Surrogate-model predictions

TiSi(110) [Pnma]/CuAu(001) [P4/mmm] interface
functional: ML-predicted r²SCAN+rVV10
work of separation per unit area: 3.4 J m⁻²

RuAl(110) [Pm3̄m]/MgSiN₂(010) [Pna2₁] interface
functional: ML-predicted r²SCAN+rVV10
remark: this method failed a lab check: work of separation
work of separation per unit area: 2.3 J m⁻²